melt-quenched amorphous Al$_9$Sb$_{22}$Se$_{69}$ (at.%) by ML-r2SCAN with HSE06's shift (remark: a learned potential made the glass; this method failed a lab check) -> estimated Tauc bandgap E$_g$ 1.31 eV
melt-quenched amorphous In$_{13}$Si$_{18}$Te$_{31}$Se$_{38}$ (at.%) by ML-r2SCAN with HSE06's shift (remark: a learned potential made the glass; this method failed a lab check) -> estimated Tauc bandgap E$_g$ 1.27 eV
melt-quenched amorphous Ag$_{19}$Si$_{14}$Te$_{62}$Se$_5$ (at.%) by ML-r2SCAN with HSE06's shift (remark: a learned potential made the glass; this method failed a lab check) -> estimated Tauc bandgap E$_g$ 0.45 eV
melt-quenched amorphous SiO$_2$–Al$_2$O$_3$–BaO–ZrO$_2$ (76.6 mol% SiO$_2$, 6.4 mol% Al$_2$O$_3$, 10.6 mol% BaO, 6.4 mol% ZrO$_2$) by ML-r2SCAN with HSE06's shift (remark: a learned potential made the glass; this method failed a lab check) -> estimated Tauc bandgap E$_g$ 6.08 eV
melt-quenched amorphous SiO$_2$–La$_2$O$_3$–ZrO$_2$ (71 mol% SiO$_2$, 18.3 mol% La$_2$O$_3$, 10.7 mol% ZrO$_2$) by ML-r2SCAN with HSE06's shift (remark: a learned potential made the glass; this method failed a lab check) -> estimated Tauc bandgap E$_g$ 6.09 eV
melt-quenched amorphous Si$_{17}$As$_8$Te$_{67}$S$_8$ (at.%) by ML-r2SCAN with HSE06's shift (remark: a learned potential made the glass; this method failed a lab check) -> estimated Tauc bandgap E$_g$ 0.80 eV
melt-quenched amorphous SiO$_2$–ZrO$_2$–TiO$_2$ (43 mol% SiO$_2$, 30 mol% ZrO$_2$, 27 mol% TiO$_2$) by ML-r2SCAN with HSE06's shift (remark: a learned potential made the glass; this method failed a lab check) -> estimated Tauc bandgap E$_g$ 4.53 eV
melt-quenched amorphous Ge$_{22}$Si$_{53}$As$_{21}$Sb$_4$ (at.%) by ML-r2SCAN with HSE06's shift (remark: a learned potential made the glass; this method failed a lab check) -> estimated Tauc bandgap E$_g$ 0.99 eV